Learned estimates of DFT results for known or invented materials (not simulated directly)

titanium phosphide/Ga2AsSb (001) Schottky contact
functional: ML-r²SCAN
interface energy: 1.25 J/m²

titanium monoboride/beryllium telluride (001) Schottky contact
functional: ML-r²SCAN
interface energy: 1.41 J/m²

Ti2Ga3/SiGe (001) Schottky contact
functional: ML-r²SCAN
interface energy: 0.82 J/m²

MgRh/silicon (111) Schottky contact
functional: ML-r²SCAN
interface energy: -0.89 J/m²

Ti2Ga/zinc oxide (000-1) Schottky contact
functional: ML-r²SCAN
interface energy: -3.58 J/m²

strontium monosilicide/diamond (001) Schottky contact
functional: ML-r²SCAN
interface energy: 4.00 J/m²

Zr5Si3/O-terminated diamond (001) Schottky contact
functional: ML-r²SCAN
interface energy: -4.53 J/m²

Mo3Ga on 4H-SiC(000-1)
functional: ML-r²SCAN
interface energy: 2.15 J/m²

PdBi2/germanium (111) Schottky contact
functional: ML-r²SCAN
interface energy: 0.51 J/m²

ZrSi on BP(110)
functional: ML-r²SCAN
interface energy: 1.35 J/m²

tantalum carbide/zinc oxide (000-1) Schottky contact
functional: ML-r²SCAN
interface energy: -1.76 J/m²

Ru2B3/3C-SiC (001) Schottky contact
functional: ML-r²SCAN
interface energy: 1.59 J/m²

palladium monosilicide/F-terminated diamond (111) Schottky contact
functional: ML-r²SCAN
interface energy: -4.34 J/m²

YIn/silicon (001) Schottky contact
functional: ML-r²SCAN
interface energy: 0.01 J/m²

lanthanum monogermanide/diamond (001) Schottky contact
functional: ML-r²SCAN
interface energy: 3.64 J/m²

titanium hydride/silicon (110) Schottky contact
functional: ML-r²SCAN
interface energy: 0.95 J/m²